Estimates, from a fitted model

# ML-estimated bulk modulus [GPa]
Li3EuNbBO7: 99
CsSr3AgN8O24: 28.7
dysprosium copper germanide DyCu2Ge2: 102
Ce3SiC2: 77
Ca0.02Ce0.98: 19.9
neodymium rhodium germanide NdRhGe5: 99
Mg2N: 84
strontium iron rhenium oxide: 174
Cs5NbTe3O12: 28.2
Er-Nb compound Er6Nb23: 131
In-Al compound In0.99Al0.01 (I41/amd): 41.9
CaB2Ru3 (P6/mmm): 202
Ta0.62BW0.38: 328
barium zinc oxide Ba2ZnO4: 85
praseodymium gallium aluminum nitride Pr3Ga0.2Al0.8N: 76
Ag2YVN5O12: 33.4